Source of all values: a machine-learned model estimating the named method's output, not calculations or measurements. Some random noise has been added.

Modelling CuPd(110) on PdCoO2(01-12) (delafossite type) with fluorine at an areal density of 5.8 nm^-2 between them (remark: this method has passed no lab check, and failed one on pairs that react) with ML-predicted r2SCAN+rVV10, one finds that the relaxed interfacial work of separation is 1.45 J m-2.
Note that the ML-predicted HSE06 neutral-interstitial binding energy for the Ag_i defect added to a vacancy with four Bi on neighbouring lattice sites in diamond-cubic germanium (Fd-3m) is 0.5 eV.
For reference, the ML-predicted HSE06 binding energy of the complex (> 0 is attractive) for neutral defects for Bi on As's site next to Sr on In's site in CuAu-I ordered InGaAs2 (P-4m2, an ordered alloy) is 0.73 eV.
At the ML-predicted HSE06 level, the pairing energy (neutral defects, positive = bound) for Mo in an interstitial position next to Cd replacing Si in 4H-carborundum is about 3.6 eV.
The ML-predicted r2SCAN value of the dopant segregation energy (best interface site relative to the semiconductor interior, negative if the interface is preferred) for ScPd2Ga on silicon(001) with beryllium on the Si sublattice at the interface (remark: an idealized interface) is -1.8 eV.
Within ML-predicted HSE06, the binding energy E$_b$ (positive if bound) for neutral defects for interstitial Cu next to interstitial N in diamond cubic Si (Fd-3m) comes to 1.8 eV.
Applied to Se on Si's site next to W on Si's site in zinc-blende SiGe (F-43m, an ordered alloy), ML-predicted HSE06 gives the pairing energy (neutral defects, > 0 is attractive) as 1.5 eV.
The entry for the S–Cu complex (S$_\text{i}$–Cu$_\text{Si}$) in Si (silicon) records the ML-predicted HSE06 E$_{bind}$ (positive if bound) for neutral defects as 1.5 eV.
Method: ML-predicted r2SCAN+rVV10; property: work of separation (relaxed separated slabs minus the joined interface, per unit area, with the impurity on its preferred side); structure: an overlayer of palladium(111) on lanthanum oxide (0001) (A-type sesquioxide type) with fluorine at 0.44 monolayer coverage at the buried interface (remark: this method failed a lab check: a work of adhesion's change between two substrates); value: 2.2 J m-2.
The ML-predicted HSE06 result for the association energy (energy cost of separating the pair) for neutral pair from neutral constituents of interstitial Cl next to interstitial N in zinc-blende InP (F-43m) is 1.8 eV.
The table lists the ML-predicted r2SCAN relaxed work of separation (cost per unit area of detaching the film, with the impurity on the more favourable face) for the interface between iridium(001) and palladium silicide (10-11) (Fe2P type) containing 9.4 atoms of sulfur per square nanometre (remark: not checked against measurements) as 0.6 J m-2.
The ML-predicted HSE06 data give the interstitial trapping energy for a vacant site bordered by three Al in substitutional positions in germanium after capturing the Nb_i defect (remark: all defects neutral) as 2.2 eV.
